Si0.87Ba0.13O0.225N1.097 glass was studied in ML-r2SCAN (remark: a learned potential made the glass), where its static dielectric constant equals 9.3.